| Formula | Space group | System | Functional | Remark | Result |
|---|---|---|---|---|---|
| Bi2In4Te9 | P2_1/m, No. 11 | neutral Te monovacancy, Te-rich regime | ML-r2SCAN+rVV10 | - | E_form 1.24 eV |
| Bi3NbO7 | C222_1, No. 20 | interstitial F atom | an ML model of the study of a defect (r2SCAN, against HSE06's band edges, with one trapped carrier's self-interaction removed) | further charges may be stable | ΔHf of the defect at EF = E_VBM + Eg/2 in its most favorable growth limit 0.29 eV |
| Ra3InMoWO10 | P2_1/c, No. 14 | (011) slab | ML-r2SCAN+U | - | E_surf 0.86 J/m² |
| In0.75Ga0.25As0.8125Sb0.1875/MgSTe (Te content 68.75%) heterojunction on ZnSe(110) | - | - | ML-HSE06 + SOC | this method failed a lab check | valence-band edge of In0.75Ga0.25As0.8125Sb0.1875 above that of MgS0.3125Te0.6875 1.02 eV |
| Au (100) on top of Bi2SiO5 (100) | - | - | ML-r2SCAN+rVV10 with HSE06 band edges | this method failed a lab check | n-type SBH 1.04 eV |
| LaAl0.5Ga0.5O3/KTa0.75Nb0.25O3 heterojunction on Ba0.5Pb0.5TiO3(001) | - | - | an ML model of a dielectric-dependent hybrid + SOC | this method failed a lab check | conduction-band edge of KTa0.75Nb0.25O3 above that of LaAl0.5Ga0.5O3 -2.18 eV |
| Pt | Fm-3m, No. 225 | dilute-limit Zn incorporation | ML-r2SCAN | - | E_sol relative to the pure solute element -1.56 eV |
| monolayer α-In2Se3 (octahedral In down) in contact with Ag (100) | - | - | ML-r2SCAN+rVV10 | - | energy per unit area to separate the interface into unrelaxed slabs 0.91 J/m² |
| amorphous AlYSiON (31 at.% Al, 10.8 at.% Y, 3.1 at.% Si, 27.6 at.% O and 27.6 at.% N) | - | - | ML-r2SCAN | a learned potential made the glass | static dielectric constant 12.3 |
| amorphous Si-Hf-O (cation ratio Si:Hf = 77:23) | - | - | ML-r2SCAN+rVV10 | a learned potential made the glass | formation energy E_f -3.10 eV per atom |
| Mg(0001) on SrO(001) (rock salt structure) | - | - | ML-r2SCAN+rVV10 with HSE06 band edges | - | n-type SBH 1.41 eV |
| YTa3N6 | P2_1/m, No. 11 | (10-1) slab, from the bulk band edges | ML-r2SCAN | - | E_vac − E_VBM 5.20 eV |
| NaVMoO6 | P1, No. 1 | Na_i diffusion, ion charge: 2, path: the easiest | ML-r2SCAN on a learned potential's paths | - | activation barrier for hopping 0.38 eV |
| amorphous In2O3/InGaP2 insulator-semiconductor interface | - | - | ML-r2SCAN with hybrid band edges | a learned potential made the glass; this method failed a lab check | conduction-band offset ΔEc (In2O3 relative to InGaP2) -1.41 eV |
| Cd2SeS | P3m1 | - | ML-r2SCAN and r2SCAN+rVV10 | - | static dielectric constant ε0 9.2 |
| Nd2TeS2 | P-3m1, No. 164 | Nd monovacancy, in the growth environment that most promotes this defect | ML-r2SCAN with HSE06 band edges | further charges may be stable | defect formation energy at mid-gap 2.23 eV |
| amorphous lanthanum niobium hafnium oxide (Nb/(La+Nb+Hf) = 0.3, Hf/(La+Nb+Hf) = 0.09) | - | - | ML-r2SCAN | a learned potential made the glass | static dielectric constant 23.7 |
| LaS2 | Immm, No. 71 | - | ML-r2SCAN | - | estimated bandgap 1.43 eV |
| Pu2Hf2ZrTiS12 | P-1, No. 2 | - | ML-r2SCAN+rVV10 | - | hole effective mass 1.29 m_0 |
| Pt3Te4 on AlGaN2(10-10) | - | - | ML-r2SCAN | - | interfacial energy γ 1.89 J/m² |
| AlGaP (Al content 75%)/GaAsP (P content 43.75%) heterojunction on GaAs(001) | - | - | ML-HSE06 + SOC | this method failed a lab check | valence-band edge of Al0.75Ga0.25P above that of GaAs0.5625P0.4375 -0.63 eV |
| Al0.6875Ga0.3125Sb/GaAs0.0625Sb0.9375 on InAs(001) | - | - | ML-HSE06 + SOC | this method failed a lab check | conduction-band edge of GaAs0.0625Sb0.9375 above that of Al0.6875Ga0.3125Sb -0.49 eV |
| TiAl(101) on BeO(10−10) (wurtzite structure) | - | - | ML-r2SCAN+rVV10 with HSE06 band edges | - | n-type SBH 4.84 eV |
| FeBe4B | R3m, No. 160 | - | ML-LDA | - | formation enthalpy -0.27 eV per atom |
| monolayer WSe2 in contact with Ca2N | - | - | ML-r2SCAN+rVV10 | - | energy per unit area to separate the interface into unrelaxed slabs 1.44 J/m² |
| NiInGaF6 | P312 | - | ML-r2SCAN+U | - | electron band mass 4.7 m_0 |
| TiO2-terminated BaTiO3 (001)–NiAl (110) interface | - | - | ML-r2SCAN+rVV10 with HSE06 band edges | - | n-type SBH -0.04 eV |
| YMgNiZn | F-43m, No. 216 | - | ML-r2SCAN | - | modulus of rigidity 32.6 GPa |
| Pt2O3 | Cmc21 | (010) surface | ML-r2SCAN | - | E_surf 1.08 J/m² |
| K0.5Na0.5SbO3/AgNbO3 heterojunction on BaSnO3(001) | - | - | an ML model of a dielectric-dependent hybrid + SOC | this method failed a lab check | conduction-band edge of AgNbO3 above that of K0.5Na0.5SbO3 1.36 eV |
| C2/m SrBi2O4(100) on P42/mnm MgF2(100), fit 2 | - | - | ML-r2SCAN+rVV10 with HSE06 band edges | - | valence-band edge of SrBi2O4 above that of MgF2 5.20 eV |
| Nb5Te4 (110) on a cubic GeTe (100) substrate, fit 2 | - | - | ML-r2SCAN+rVV10 | this method failed a lab check | W_sep 0.53 J/m² |